ML-r2SCAN+rVV10 with HSE06 band edges predicts that LiGa(111) on La₂Si₂O₇(011) (remark: this method failed a lab check) has a Schottky barrier to the conduction band of 2.67 eV.
ML-r2SCAN+rVV10 with HSE06 band edges gives Bi(011̄2) on Bi₄Ge₃O₁₂(100) (remark: this method failed a lab check) a Schottky barrier to the conduction band of 1.70 eV.
ML-r2SCAN+rVV10 with HSE06 band edges predicts that Mo(110) on CdCl₂(0001), coincidence cell 2 (remark: this method failed a lab check) has a Schottky barrier to the conduction band of 0.51 eV.
ML-r2SCAN+rVV10 with HSE06 band edges predicts that Fm-3m Ag(100) on I4/mmm Tb2O2Te(103) (remark: this method failed a lab check; 4f levels left out) has a Schottky barrier to the conduction band of 0.65 eV.
ML-r2SCAN+rVV10 with HSE06 band edges predicts that Os(101̄1) on Li₂PdO₂(011) (remark: this method failed a lab check) has a Schottky barrier to the conduction band of 1.34 eV.
ML-r2SCAN+rVV10 with HSE06 band edges gives LaSe(100) on ZnAs₂(100) (remark: this method failed a lab check) a Schottky barrier to the conduction band of 0.34 eV.
ML-r2SCAN+rVV10 with HSE06 band edges gives Ca(110) on GeSb₂Te₄(0001) (remark: this method failed a lab check) a Schottky barrier to the conduction band of -0.16 eV.
ML-r2SCAN+rVV10 with HSE06 band edges predicts that Fd-3m TiW(100) [bcc (100)] on Pmc21 AlInN2(110) [wurtzite (10-10)] (remark: this method failed a lab check) has a Schottky barrier to the conduction band of 0.19 eV.
ML-r2SCAN+rVV10 with HSE06 band edges gives P4/mmm TiAlN2(001) [rock salt (100)] on P63/mmc LiNbO2(0001) (remark: this method failed a lab check) a Schottky barrier to the conduction band of 1.07 eV.
ML-r2SCAN+rVV10 with HSE06 band edges gives Ni₃Sn₄(201̄) on CdZnTe₂(100) [zincblende (110)] (remark: this method failed a lab check) a Schottky barrier to the conduction band of 0.81 eV.
ML-r2SCAN+rVV10 with HSE06 band edges predicts that ZrRu(110) on BaCu₂S₂(100) (remark: this method failed a lab check) has a Schottky barrier to the conduction band of 0.97 eV.
ML-r2SCAN+rVV10 with HSE06 band edges gives LiTl(110) on XeIF₇(112), coincidence cell 4 (remark: this method failed a lab check) a Schottky barrier to the conduction band of 1.03 eV.
ML-r2SCAN+rVV10 with HSE06 band edges gives Pt₃Te₄(0001) on RuSe₂(100) (remark: this method failed a lab check) a Schottky barrier to the conduction band of 0.04 eV.
ML-r2SCAN+rVV10 with HSE06 band edges predicts that P63/mmc Dy(10-11) on P63mc AlN(11-20) (remark: this method failed a lab check; 4f levels left out) has a Schottky barrier to the conduction band of 2.43 eV.
ML-r2SCAN+rVV10 with HSE06 band edges predicts that Pd(110) on AlP(110) (remark: this method failed a lab check) has a Schottky barrier to the conduction band of 0.94 eV.
ML-r2SCAN+rVV10 with HSE06 band edges gives Ti₈C₅(0001) on TiO₂(112) [I4₁/amd] (remark: this method failed a lab check) a Schottky barrier to the conduction band of 0.12 eV.
ML-r2SCAN+rVV10 with HSE06 band edges predicts that I4/m Hf5Te4(110) on Fd-3m Lu2Sn2O7(110) (remark: this method failed a lab check) has a Schottky barrier to the conduction band of 0.71 eV.
ML-r2SCAN+rVV10 with HSE06 band edges predicts that IrGe(001) on rhombohedral LaAlO₃(112̄0) (remark: this method failed a lab check) has a Schottky barrier to the conduction band of 1.61 eV.
ML-r2SCAN+rVV10 with HSE06 band edges gives TiRu(100) on Na₂S(110), coincidence cell 3 (remark: this method failed a lab check) a Schottky barrier to the conduction band of 0.45 eV.
ML-r2SCAN+rVV10 with HSE06 band edges predicts that C2/m Ni3Sn4(100) on P42/mmc PtS(101) (remark: this method failed a lab check) has a Schottky barrier to the conduction band of 0.76 eV.
ML-r2SCAN+rVV10 with HSE06 band edges gives I4/mcm Mo2B(001) on C2/c LuNbO4(110) (remark: this method failed a lab check) a Schottky barrier to the conduction band of 1.13 eV.
ML-r2SCAN+rVV10 with HSE06 band edges predicts that Fm-3m PtIn2(111) on Fd-3m Ag2MoO4(111) (remark: this method failed a lab check) has a Schottky barrier to the conduction band of 1.59 eV.
ML-r2SCAN+rVV10 with HSE06 band edges predicts that TmIn₃(100) on ZnF₂(100) (remark: this method failed a lab check; 4f levels left out) has a Schottky barrier to the conduction band of 0.59 eV.
ML-r2SCAN+rVV10 with HSE06 band edges predicts that Ni₂B(101) on SiC₂N₄(110) (remark: this method failed a lab check) has a Schottky barrier to the conduction band of 3.13 eV.